Predictions of a model fitted to DFT for possibly hypothetical materials.

We ran ML-HSE06 on Ga on As's site in Ca3Ga2As4 [C2/c] (remark: further charges may be stable) and found that its (0/1−) CTL above the VBM is 0.29 eV.
We ran ML-r2SCAN with HSE06 band edges on O-site N in YSc3O6 [Ia-3] (remark: further charges may be stable) and found that its (0/1−) CTL above the VBM is 2.14 eV.
When a Na monovacancy in Na2UO2(P2O7) [Pmmn] is calculated with ML-r2SCAN with HSE06 band edges (remark: further charges may be stable), the (0/1−) CTL above the VBM is 1.35 eV.
When Rb-site Mg in α-rubidium oxalate is calculated with ML-HSE06 (remark: further charges may be stable), the (0/1−) CTL above the VBM is 4.76 eV.